compound & space group & theory & hole mass [m_e] \\
\hline
K2AuH3 & C2/c & ML-DFT (r2SCAN) & 1.54 \\